Neural-network predictions for possibly hypothetical materials

crystal & space group & system & theory & IP [eV] \\
\hline
barium selenide & R3m & (0001) face, from the bulk band edges & ML-HSE06 & 5.17 \\
MgFeGa4O8 & Cm & (100) surface, from the bulk band edges & ML-HSE06 & 5.01 \\